Machine-learning estimates for known or invented materials (not first-principles results).

Calculations on AcNi2Si2 in I4/mmm with ML-r2SCAN meta-GGA yield an elastic constant (C12) of 51 GPa. Calculations on La4Y12Zn6Cu3Ag3 in P21/m with ML-r2SCAN meta-GGA yield an elastic constant (C12) of 39 GPa. Calculations on Tm4CoAl12 in Im-3m, #229 with ML-r2SCAN meta-GGA yield an elastic constant (C12) of 43 GPa. With ML-r2SCAN meta-GGA, we obtain for Mg2Pt3Al in R-3m, #166 an elastic constant (C12) of 92 GPa. Calculations on Ba2AuAl in R3m, #160 with ML-r2SCAN+rVV10 yield an elastic constant (C12) of 18 GPa. With ML-r2SCAN meta-GGA, we obtain for NiIn2 in Fm-3m, #225 an elastic constant (C12) of 65 GPa. Calculations on LaAgTeSe in P2_1, #4 with ML-r2SCAN+rVV10 yield an elastic constant (C12) of 39 GPa. With ML-r2SCAN+U and HSE06, we obtain for Sr2LaCoO5 in C2 an elastic constant (C12) of 64 GPa. Calculations on Gd4MnAlO2 in P-6m2, #187 with ML-r2SCAN meta-GGA yield an elastic constant (C12) of 50 GPa. Calculations on CrHfBi4 in P1, #1 with ML-r2SCAN+rVV10 yield an elastic constant (C12) of 32 GPa. Calculations on C16H10Cu3N7O3 in P1, #1 with ML-r2SCAN+rVV10 yield an elastic constant (C12) of 14 GPa. Calculations on Ta5W17GeSb in I4/mmm, #139 with ML-r2SCAN meta-GGA yield an elastic constant (C12) of 173 GPa. Calculations on CaIrIn in P-62m with ML-r2SCAN meta-GGA yield an elastic constant (C12) of 69 GPa. Calculations on CuMgMo2N3 in R-3m, #166 with ML-r2SCAN meta-GGA yield an elastic constant (C12) of 148 GPa. Calculations on FePd2Sc in I4/mmm, #139 with ML-r2SCAN meta-GGA yield an elastic constant (C12) of 129 GPa. With ML-r2SCAN meta-GGA, we obtain for Ca2Au2SbAs in P3m1, #156 an elastic constant (C12) of 77 GPa. Calculations on Ca17Al3Cu2Au in Amm2, #38 with ML-r2SCAN meta-GGA yield an elastic constant (C12) of 16 GPa. Calculations on Zr5CaAl6 in C2/m, #12 with ML-r2SCAN meta-GGA yield an elastic constant (C12) of 76 GPa. Calculations on Nb4GeC3 in P6_3/mmc, #194 with ML-r2SCAN meta-GGA yield an elastic constant (C12) of 149 GPa. With ML-r2SCAN+rVV10, we obtain for FrK2TaTe4 in I-42m, #121 an elastic constant (C12) of 11 GPa. With ML-r2SCAN meta-GGA, we obtain for Sm2CuO4 in I4/mmm, #139 an elastic constant (C12) of 157 GPa. Calculations on CuIn5Se8 in C2, #5 with ML-r2SCAN meta-GGA yield an elastic constant (C12) of 28 GPa. Calculations on CaIn12 in I4/mmm, #139 with ML-r2SCAN meta-GGA yield an elastic constant (C12) of 38 GPa. With ML-r2SCAN meta-GGA, we obtain for La2RhPdAl in Imm2, #44 an elastic constant (C12) of 64 GPa. Calculations on Er4Ir2InGe4 in C2/m with ML-r2SCAN meta-GGA yield an elastic constant (C12) of 79 GPa. With ML-r2SCAN+rVV10, we obtain for C21H14F2OS in P2_1, #4 an elastic constant (C12) of 8 GPa. With ML-r2SCAN+rVV10, we obtain for Na2CuVSe4 in Fddd an elastic constant (C12) of 15 GPa. Calculations on MgIr4Al2 in R-3m, #166 with ML-r2SCAN meta-GGA yield an elastic constant (C12) of 161 GPa. Calculations on DyNb2Ga4 in I4/mmm with ML-r2SCAN meta-GGA yield an elastic constant (C12) of 111 GPa. Calculations on Co3OF5 in Cmmm, #65 with ML-r2SCAN+U yield an elastic constant (C12) of 78 GPa. With ML-r2SCAN meta-GGA, we obtain for Sc3Ni4In in R-3m, #166 an elastic constant (C12) of 91 GPa. Calculations on SrLa3Zr8Sc2Ge6Pd4 in R3m, #160 with ML-r2SCAN meta-GGA yield an elastic constant (C12) of 68 GPa.